| formula | symmetry | theory | free-carrier plasma frequency [eV] |
|---|---|---|---|
| CoNi$_2$Sn$_4$ | C2/m, no. 12 | ML-r2SCAN | 4.46 |
| ScNi$_4$Ge$_2$ | P4$_2$/mnm, no. 136 | ML-r2SCAN | 3.29 |
| ZnGaSn | F-43m | ML-r2SCAN | 9.50 |
| BaGe$_2$Bi$_3$ | Pmmn, no. 59 | ML-r2SCAN+rVV10 | 4.32 |
| Mo$_2$Ni$_3$Pt$_4$ | C2/m, no. 12 | ML-r2SCAN | 3.30 |
| PdRh$_2$PtAl$_4$ | R$\bar{3}$m, no. 166 | ML-r2SCAN | 5.77 |
| YMg$_2$Mn$_4$Ir$_2$Pd$_{11}$ | Pm, no. 6 | ML-r2SCAN | 2.83 |
| Zr$_4$Rh$_5$Ir | C2/m, no. 12 | ML-r2SCAN | 3.23 |